These calculated values have been blurred a little, so none is exact

The 1NN complex of Ca on the Hf sublattice with the Sn-on-Hf substitution in monoclinic HfO2 (P21/c) was studied in approximate HSE06, where its complex binding energy, Ca_Hf(-2) + Sn_Hf(0) → Ca_Hf–Sn_Hf(-2) equals -0.24 eV.